Estimates from a network trained on simulations for possibly hypothetical materials.

SnCaBa2S4 in P2/m by ML-r2SCAN+rVV10 => elastic constant C11 86 GPa